All values below are estimates from a machine-learned model of what the named method would give, not calculations or measurements. Some random noise has been added.

Turning to P at a site normally held by Si at the interface of WSi2 (MoSi2 type) on SiGe(110) (remark: an idealized interface), the ML-estimated r2SCAN bulk-to-interface segregation energy amounts to about -0.9 eV.
The ML-estimated HSE06 defect-pair binding energy (all species neutral, positive for attraction) for P occupying one Si site adjacent to an extra Zn atom between lattice sites in 3C-SiC is 1.3 eV.
With exchange and correlation described by ML-estimated r2SCAN, the relaxed interfacial work of separation for a layer of Au(001) on a substrate of TaC(001) (rock salt structure) with 1.3e15 F atoms per square centimetre sandwiched between them (remark: not checked against measurements) is about 0.28 J/m2.
Within the ML-estimated r2SCAN+rVV10 approximation, the relaxed film-substrate work of separation for Al-ended 211 MAX-type V2AlC(0001) covered first with a sheet density of 9.3e14 S atoms per cm² and then with In(101) (remark: this method has passed no lab check, and failed one on pairs that react) takes the value 0.84 J/m2.
The ML-estimated r2SCAN functional places the film-substrate work of separation (including relaxation, with the impurity remaining on the surface where it is more stable) for Ag(001)/rutile-type IrO2(101) with Cr at a coverage of 1.08 ML between film and substrate (remark: not checked against measurements) at 1.9 J/m².
Based on ML-estimated r2SCAN, the energy of segregation (dopant at the optimal interface site minus dopant in the semiconductor) for the Ga-on-Si substitution at the interface of Si(001) with an overlayer of Cr3Si (remark: an idealized interface) is estimated at -1.08 eV.
ML-estimated HSE06 pair binding energy (neutral charge states, negative if unbound) for substitutional Sr on the Si site in the first coordination shell of one Li atom in an interstitial position in silicon: 1.6 eV.
Estimated relaxed film-substrate work of separation for the Re(0001)-on-MoO2(010) (tugarinovite structure) interface carrying H impurities at 3.7e14 cm⁻² (remark: not checked against measurements) (ML-estimated r2SCAN): 1.31 J/m².
Based on ML-estimated r2SCAN+rVV10, the relaxed interfacial work of separation for an overlayer of Ag(001) on Ta-ended Ta2B(001) (CuAl2 structure) with 1.3e15 Cr atoms per square centimetre at the buried interface (remark: this method has passed no lab check, and failed one on pairs that react) is estimated at about 3.4 J/m2.
For the Cr_i defect bound to the vacancy-centred Bi2V cluster in Si (Fd-3m) (remark: all defects neutral), the incremental interstitial binding energy expected from ML-estimated HSE06 is 2.1 eV.
